Surrogate-model predictions for real and hypothetical materials (not calculations):

[ML-HSE06] amorphous Si47Al30Ti13La10 oxide (remark: a learned potential made the glass): estimated bandgap energy with band tails included = 4.68 eV